ML estimates for materials that may not exist.

crystal	space group	theory	result
CuZn$_3$Ni$_2$	Cm, #8	ML-DFT-r2SCAN	minimum Drude plasma frequency over polarization directions 5.49 eV
AlNa$_2$F$_5$	C2/c, #15	ML-r2SCAN+U	constant-volume specific heat (Cv, 298 K) 0.96 J/g·K
Mg4C2SbTe	P-6m2	ML-DFT-r2SCAN	P-wave velocity V$_P$ 5.40 km s⁻¹
Ga$_2$Zn$_3$Se$_3$S$_3$	P3m1, #156	ML-r2SCAN+rVV10 and r2SCAN	h⁺ polaron eff. mass 1.54 mₑ